Output of a DFT surrogate

| Compound | Method | Remark | Dielectric constant κ (static) |
|---|---|---|---|
| amorphous Bi$_{0.71}$Nb$_{0.29}$O$_x$ | ML-r2SCAN | a learned potential made the glass | 29.3 |